Within an ML model of a learned potential, amorphous Al45Si41La14 oxynitride with 7% N is found to have a dens. of 3.25 g/cm³.
Within an ML model of a learned potential, amorphous Ta56Se44 oxynitride with 8% N is found to have a dens. of 5.40 g/cm³.
Within an ML model of a learned potential, amorphous Al72Ta21Si7 oxide is found to have a dens. of 4.23 g/cm³.
amorphous Te0.7Si0.22As0.08 was studied in an ML model of a learned potential, where its dens. equals 4.68 g/cm³.
amorphous Te0.34Se0.34Ge0.24Ga0.08 was studied in an ML model of a learned potential, where its dens. equals 4.84 g/cm³.
amorphous silicon yttrium oxynitride (Si0.54Y0.46O1.098N0.448) was studied in an ML model of a learned potential, where its dens. equals 3.98 g/cm³.
Within an ML model of a learned potential, amorphous silicon tantalum oxynitride (Si0.57Ta0.43O1.723N0.328) is found to have a dens. of 4.51 g/cm³.
amorphous Ga0.73Se0.14Ge0.13 was studied in an ML model of a learned potential, where its dens. equals 4.77 g/cm³.